Estimated by a model fitted to DFT

## alpha-quartz SiO2 (space group P3221), nearest-neighbor pair of a C interstitial and a missing O atom
estimated HSE06 results
pair binding energy at total charge 0: 2.25 eV

## β-Ga2O3 (space group C2/m), one La atom in place of a host Ga atom directly beside the Ag_Ga substitutional defect
ML-predicted HSE06 results
energy released by the reaction Ag_Ga(0) + La_Ga(0) → Ag_Ga–La_Ga(0): 0.32 eV

## 4H-SiC (space group P63mc), Bi_Si substitutional defect directly beside As substituting for Si
estimated HSE06 results
charge-conserving binding energy for As_Si(+1) + Bi_Si(+1) → As_Si–Bi_Si(+2): -0.44 eV

## wurtzite GaN (space group P63mc), Ti_Ga-H_i complex
ML-predicted HSE06 results
charge-conserving binding energy for Ti_Ga(+1) + H_i(+1) → Ti_Ga–H_i(+2): -0.26 eV

## polar orthorhombic HfO2, nearest-neighbour configuration of one Cu atom in an interstitial position and Te on the O sublattice
ML-HSE06 results
binding energy evaluated at the conduction band's bottom: 0.61 eV

## zinc-blende GaAs (space group F-43m), one B atom in place of a host Ga atom directly beside S occupying one As site
ML-estimated HSE06 results
reaction energy gain for B_Ga(0) + S_As(+1) → B_Ga–S_As(+1): -0.27 eV

## h-BN (space group P63/mmc), Cd on B's site next to interstitial Na
estimated HSE06 results
binding energy in the neutral charge state: 5.31 eV

## C (space group Fd-3m), complex of an As atom occupying a C site and Bi in place of one C atom
ML-predicted HSE06 results
binding energy of the pair in charge state -1: 0.87 eV